Values estimated by a neural network for possibly hypothetical materials (not first-principles results).

Er2FeCo2 [Immm] | ML-r2SCAN meta-GGA | reflectivity (650 nm): 57.2 %